Sr4In4Ga3Ni (C2/m) by ML-r²SCAN -> crystal density 5.59 g/cc
LaTeS (P2$_{1}$/c) by ML-r²SCAN+rVV10 -> crystal density 5.94 g/cc
HfSc$_{2}$Si (Cmcm) by ML-r²SCAN -> crystal density 5.89 g/cc
Rb$_{3}$Cu$_{4}$F$_{12}$ (Im$\bar{3}$m) by ML-r²SCAN+rVV10 -> crystal density 4.87 g/cc